Neural-network predictions for known or invented materials (not simulated directly)

At the ML-r2SCAN level, Y2RhIn [P4/mmm] shows a lowest Drude plasma frequency of 4.39 eV.
According to ML-r2SCAN, hexagonal La2MnGa3Ir2N2 [P-62m, No. 189] has a lowest Drude plasma frequency of 1.68 eV.
According to ML-r2SCAN, monoclinic Zr3Ru2OsB3 [P2/m, No. 10] has a lowest Drude plasma frequency of 1.83 eV.
At the ML-r2SCAN level, triclinic Rh6Zn5Ga [P1, No. 1] shows a lowest Drude plasma frequency of 5.69 eV.
According to ML-r2SCAN, orthorhombic Sc11Ir4In9 [Cmmm, No. 65] has a lowest Drude plasma frequency of 1.74 eV.
At the ML-r2SCAN level, rhombohedral Rb2Cu3NiH12 [R-3m, No. 166] shows a lowest Drude plasma frequency of 1.30 eV.
At the ML-r2SCAN level, orthorhombic ZrNb3Co4 [Pmmm, No. 47] shows a lowest Drude plasma frequency of 3.43 eV.
According to ML-r2SCAN, orthorhombic Hf3ZrSc6Mo3N4 [Pmmm, No. 47] has a lowest Drude plasma frequency of 1.95 eV.
According to ML-r2SCAN, monoclinic Hf2TiRhPd3As4 [Pm, No. 6] has a lowest Drude plasma frequency of 1.18 eV.
At the ML-r2SCAN level, tetragonal Ge4PdGa [P4/mcc, No. 124] shows a lowest Drude plasma frequency of 4.89 eV.
At the ML-r2SCAN level, monoclinic Pt2Ni3Rh5 [C2/m, No. 12] shows a lowest Drude plasma frequency of 4.39 eV.
According to ML-r2SCAN+rVV10, CeTe3 [P21/m] has a lowest Drude plasma frequency of 0.17 eV.
At the ML-r2SCAN level, hexagonal Mo3Ru [P-6m2, No. 187] shows a lowest Drude plasma frequency of 5.80 eV.
According to ML-r2SCAN+U, tetragonal Ba2FeReO6 [I4/mmm, No. 139] has a lowest Drude plasma frequency of 1.01 eV.
At the ML-r2SCAN level, rhombohedral Ca2Zn6GaCu2 [R-3m, No. 166] shows a lowest Drude plasma frequency of 4.34 eV.
At the ML-r2SCAN level, Sb4Mg5Sn [C2/m] shows a lowest Drude plasma frequency of 0.85 eV.